Estimates, from a fitted model

# ML-estimated Debye θ [K]
CuH<sub>2</sub> | 412
Ti<sub>0.46</sub>Co<sub>2</sub>Sn<sub>2.54</sub> | 336
FeNi<sub>3</sub>Se<sub>4</sub> | 259
ZrBe13 | 993
Y2ReB2 | 377
Fe<sub>3</sub>Ga<sub>14</sub> | 351
Pt<sub>0.0273</sub>Ir<sub>0.8827</sub>Se<sub>2</sub> | 240
NbGaRu | 347